Estimates, from a fitted model

Columns: ML-estimated band gap E_g [electron volts]; ML-estimated dielectric constant
ZnAlAsSe, 2.46 10
InP0.32Sb0.68 (F-43m, #216), 0.31 16
NbBr3O, 2.32 8
Cs3SbTe3, 1.77 7.8
Ni0.05Hg0.95Te, 0.30 24
RbAg5Te3, 0.61 15
LaTa5O14, 4.23 44
AgHSe, 1.93 12